ML estimates for real and hypothetical materials (not calculations):

compound, space group, system, theory, remark, result
hafnium silicate with a Ni3Au overlayer, -, -, ML-r²SCAN, a learned potential made the glass; this method failed a lab check, "effective gate work function φm,eff 4.68 eV"
Ca6Mg5P3C2N7, "P-1, #2", -, ML-r²SCAN, without LO-TO splitting, highest phonon wavenumber at q = 0 (without LO–TO splitting) 2142 cm-1
GeZn2O3, "R-3m, #166", "(10-11) surface, from the bulk band edges", ML-HSE06, -, ionization energy 5.83 eV
Hf4CS5, "C2/m, #12", -, ML-PBEsol, -, predicted energy gap 0.00 eV
Ir(111) on MgSiN2(010) (β-NaFeO2 structure), -, -, ML-r2SCAN+rVV10, this method failed a lab check, ideal work of separation 2.25 J/m²
Ce7LaPt2, R3, (3-1-21) surface, ML-r²SCAN, -, work function Φ 2.90 eV
Li4Hf2TiS6, "P21/m, #11", (001) surface, ML-r²SCAN, -, work function Φ 2.10 eV
Ba2Na2Lu2SiHgO9, "P2, #3", -, ML-HSE06, -, optical permittivity ε_opt 3.47
Sr6MnN5, "P63/mcm, #193", -, ML-r²SCAN, without LO-TO splitting, highest phonon wavenumber at q = 0 (without LO–TO splitting) 719 cm-1
InHf2ZrN5, "P-1, #2", (011) surface, ML-r²SCAN, -, surface formation energy 1.38 J/m²
ZnS0.4375Te0.5625/AlP on Ge(110), -, -, ML-HSE06+SOC, this method failed a lab check, conduction band discontinuity ΔEc (positive if higher in the second layer) -0.46 eV
Zn4P6N12S, "I-43m, #217", Co at the Zn position, ML-r2SCAN with HSE06 band edges, further charges may be stable, trap level Et − Ev (0/-1) 4.36 eV
Ag4S3, "P21212, #18", (101) surface, ML-r²SCAN, -, surface formation energy 0.31 J/m²
Ti4Au5Al, "P4/m, #83", -, "ML-r2SCAN, from the Fermi surface", -, average plasma frequency 3.21 eV
"ScRh deposited on silicon (110), with interfacial C", -, -, ML-r²SCAN, -, interface energy per unit area 0.48 J/m²
amorphous (BaO)0.75(ZrO2)0.25, -, -, ML-r2SCAN with HSE06's shift, a learned potential made the glass; this method failed a lab check, predicted optical gap E_opt from Tauc extrapolation 4.30 eV
alumina with a largely disordered Ga3Co overlayer, -, -, ML-r²SCAN, a learned potential made the glass, unrelaxed work of adhesion 0.75 J/m²
Zn2TiO(PO4)2, "P-1, #2", -, ML-r²SCAN, -, modulus of rigidity (G) 46.8 GPa
Pb2Se5, "P1, #1", interstitial Na atom, "an ML model of the study of a defect (r2SCAN+rVV10, against HSE06's band edges)", further charges may be stable, "E_form (mid-gap Fermi level, growth conditions favoring the defect) 0.52 eV"
platinum dibismuthide deposited on c-BN (110), -, -, ML-r²SCAN, -, interface energy per unit area 3.72 J/m²
orthorhombic potassium sulfate (100)/C-type lutetium oxide (100) heterostructure, -, -, ML-r2SCAN+rVV10 with HSE06 band edges, -, valence band discontinuity ΔEv (positive if higher in the film) -1.44 eV
silica with a crystalline Hf3TaN4 overlayer, -, -, ML-r²SCAN, a learned potential made the glass, unrelaxed work of adhesion 0.54 J/m²
ZrOs deposited on germanium (111), -, -, ML-r²SCAN, -, interface energy per unit area 0.67 J/m²
La2Mg4O9, "C2/c, #15", -, an ML model of an optimally tuned hybrid with spin-orbit coupling, -, predicted energy gap 6.48 eV